Surrogate-model predictions

ML-r2SCAN run on SiC, Si-site Co with an adjacent Si vacancy [+2], 3C finished: migration barrier = 5.52 eV
ML-estimated HSE06 run on WS2 [P63/mmc], Zr interstitial [0], bulk 2H finished: migration barrier = 1.61 eV
ML-r2SCAN run on HfO2, +1 state of interstitial Mn atoms, monoclinic finished: kinetic barrier to long-range diffusion = 3.06 eV
surrogate r2SCAN run on Cu2O, Au atom at an interstitial site in the -1 charge state, cuprite finished: migration energy = 0.48 eV
surrogate HSE06 run on CaF2 [Fm-3m], Sb migration by the interstitial mechanism, fluorite-type, charge -1 finished: hopping barrier for long-range diffusion = 0.72 eV
surrogate r2SCAN run on TiO2, interstitial Sb atom carrying total charge +3, rutile finished: energy barrier for diffusion (excluding formation) = 1.46 eV
ML-estimated r2SCAN run on BeO [P63mc], vacancy-assisted S on O sites (with V_O) carrying total charge 0, wurtzite finished: hopping barrier for long-range diffusion = 5.13 eV
surrogate r2SCAN run on TiN [Fm-3m], B migration by the vacancy mechanism, rock-salt, on Ti's site, paired with a vacancy of Ti finished: long-range migration barrier = 3.36 eV
ML-estimated r2SCAN run on SrTiO3, I on the O site paired with a O vacancy in the +1 charge state, tetragonal finished: rate-limiting migration barrier = 1.97 eV
ML-r2SCAN run on InP, Te interstitial in the 0 charge state, zinc-blende finished: long-range migration barrier = 0.87 eV
ML-estimated r2SCAN run on β-Ga2O3, Se interstitial, q = +2 finished: kinetic barrier to long-range diffusion = 0.6 eV
estimated r2SCAN run on Y2O3 [Ia-3], Cu atom at an interstitial site with charge -1, bixbyite finished: rate-limiting migration barrier = 0.97 eV
estimated r2SCAN run on silicon, +1 state of Re on interstitial sites finished: migration barrier = 1.53 eV
ML-estimated r2SCAN run on LiTaO3 [R3c], Na(i)(+1), rhombohedral finished: rate-limiting migration barrier = 1.32 eV
surrogate HSE06 run on AlAs [F-43m], Si migration by the interstitial mechanism, zinc-blende, charge 0 finished: rate-limiting migration barrier = 0.92 eV
estimated r2SCAN run on HfZrO4 [Pc], migration of interstitial Fe, ordered ferroelectric, charge +1 finished: kinetic barrier to long-range diffusion = 1.92 eV